CaGdPt4 [Imm2, No. 44], (1 1 2) face by ML-DFT-r2SCAN -> surface formation energy 1.46 J m⁻²
amorphous Hf0.5Ba0.3Zr0.2O1.7 by ML-r²SCAN+rVV10 (remark: a learned potential made the glass) -> modulus of elasticity 89 GPa
iron monoaluminide on top of silicon(100) by ML-r²SCAN with HSE06 band edges (remark: this method failed a lab check) -> electron injection barrier 0.44 eV
Zr4VNi40RhS32 [P-6m2, No. 187] by ML-DFT-r2SCAN -> G 62 GPa